Neural-network predictions for known or invented materials:

- Ni2Si deposited on AlN(0001): ML-r2SCAN with HSE06 band edges (remark: this method failed a lab check) electron barrier 2.72 eV
- Mg2La on 6H-SiC(0001): ML-r2SCAN with HSE06 band edges (remark: this method failed a lab check) electron barrier 0.93 eV
- VB2 deposited on c-BN(001): ML-r2SCAN with HSE06 band edges (remark: this method failed a lab check) electron barrier 2.84 eV
- ScB2 deposited on InGaP2(110): ML-r2SCAN with HSE06 band edges (remark: this method failed a lab check) electron barrier 0.78 eV
- YCu2 deposited on 4H-SiC(0001): ML-r2SCAN with HSE06 band edges (remark: this method failed a lab check) electron barrier 1.31 eV
- Ti2AlN deposited on O-terminated diamond(001): ML-r2SCAN with HSE06 band edges (remark: this method failed a lab check) electron barrier 3.13 eV
- Ni4B3 deposited on AlN(000-1): ML-r2SCAN with HSE06 band edges (remark: this method failed a lab check) electron barrier 2.11 eV
- Rh2P deposited on InGaAs2(001): ML-r2SCAN with HSE06 band edges (remark: this method failed a lab check) electron barrier -0.01 eV
- Sc3FeC4 deposited on Ge(110): ML-r2SCAN with HSE06 band edges (remark: this method failed a lab check) electron barrier 0.50 eV
- AuPb3 deposited on 4H-SiC(0001): ML-r2SCAN with HSE06 band edges (remark: this method failed a lab check) electron barrier 1.41 eV
- Ti2AlN deposited on ZnO(0001): ML-r2SCAN with HSE06 band edges (remark: this method failed a lab check) electron barrier -0.58 eV
- ZrAs deposited on O-terminated diamond(110): ML-r2SCAN with HSE06 band edges (remark: this method failed a lab check) electron barrier 3.44 eV
- La2Sn5 deposited on GaAs(001): ML-r2SCAN with HSE06 band edges (remark: this method failed a lab check) electron barrier 0.41 eV
- LaRu2 deposited on O-terminated diamond(110): ML-r2SCAN with HSE06 band edges (remark: this method failed a lab check) electron barrier 3.62 eV
- TaRu on Si(001): ML-r2SCAN with HSE06 band edges (remark: this method failed a lab check) electron barrier 0.55 eV
- PtGe deposited on ZnO(000-1): ML-r2SCAN with HSE06 band edges (remark: this method failed a lab check) electron barrier 0.15 eV
- ReSi deposited on ZnO(10-10): ML-r2SCAN with HSE06 band edges (remark: this method failed a lab check) electron barrier -0.18 eV
- Mo5Si3 deposited on Ge(001): ML-r2SCAN with HSE06 band edges (remark: this method failed a lab check) electron barrier 0.62 eV
- ScIr2 deposited on InP(110): ML-r2SCAN with HSE06 band edges (remark: this method failed a lab check) electron barrier 0.18 eV
- RhO2 on SiGe(001): ML-r2SCAN with HSE06 band edges (remark: this method failed a lab check) electron barrier 0.77 eV
- WB2 deposited on 6H-SiC(000-1): ML-r2SCAN with HSE06 band edges (remark: this method failed a lab check) electron barrier 0.38 eV
- LaSn3 deposited on 6H-SiC(0001): ML-r2SCAN with HSE06 band edges (remark: this method failed a lab check) electron barrier 1.05 eV
- PtBi2 deposited on 3C-SiC(110): ML-r2SCAN with HSE06 band edges (remark: this method failed a lab check) electron barrier 0.71 eV
- Pt5Ga3 deposited on Si(001), with interfacial Sb: ML-r2SCAN with HSE06 band edges (remark: this method failed a lab check) electron barrier 0.52 eV
- Ti3Ga deposited on CdTe(001): ML-r2SCAN with HSE06 band edges (remark: this method failed a lab check) electron barrier 0.40 eV
- Nb5Si3 deposited on Ge(001): ML-r2SCAN with HSE06 band edges (remark: this method failed a lab check) electron barrier 0.54 eV
- V3Sb deposited on AlSb(001): ML-r2SCAN with HSE06 band edges (remark: this method failed a lab check) electron barrier 1.07 eV
- TaV2 on AlGaN2(0001): ML-r2SCAN with HSE06 band edges (remark: this method failed a lab check) electron barrier 1.14 eV
- TaRh3 deposited on O-terminated diamond(110): ML-r2SCAN with HSE06 band edges (remark: this method failed a lab check) electron barrier 3.38 eV
- Ta5B6 deposited on AlAs(001): ML-r2SCAN with HSE06 band edges (remark: this method failed a lab check) electron barrier 0.88 eV
- Y2C deposited on GaN(000-1): ML-r2SCAN with HSE06 band edges (remark: this method failed a lab check) electron barrier 0.37 eV
- YGa2 deposited on H-terminated diamond(001): ML-r2SCAN with HSE06 band edges (remark: this method failed a lab check) electron barrier 4.07 eV